Machine-learning estimates, not calculations

a hexagonal CdSe(0001)B/Mg<sub>4</sub>Ta<sub>2</sub>O<sub>9</sub>(0001) stack was studied in surrogate r2SCAN+rVV10, where its interfacial work of separation equals 0.74 J/m². Within surrogate r2SCAN+rVV10, a Ti<sub>2</sub>AlC(0001)/Ge(100) stack (remark: this method failed a lab check: work of separation) is found to have an interfacial work of separation of 3.25 J/m². a Ca(100)/bcc W(111) stack was studied in surrogate r2SCAN+rVV10, where its interfacial work of separation equals 2.51 J/m². a MgAl<sub>2</sub>Se<sub>4</sub>(0001)/AcCl<sub>3</sub>(10-10) stack was studied in surrogate r2SCAN+rVV10, where its interfacial work of separation equals 0.13 J/m². Within surrogate r2SCAN+rVV10, a TiSi(001)/NdGa<sub>2</sub>(0001) stack is found to have an interfacial work of separation of 2.58 J/m². a BaNbO<sub>3</sub>(100)/Fe<sub>2</sub>B(101) stack was studied in surrogate r2SCAN+rVV10, where its interfacial work of separation equals 2.64 J/m². a KO(010)/Rb<sub>2</sub>P<sub>3</sub>(001) stack was studied in surrogate r2SCAN+rVV10, where its interfacial work of separation equals 0.58 J/m². Within surrogate r2SCAN+rVV10, a Mn<sub>2</sub>Au(001)/Mo<sub>3</sub>B<sub>2</sub>(110) stack is found to have an interfacial work of separation of 4.81 J/m².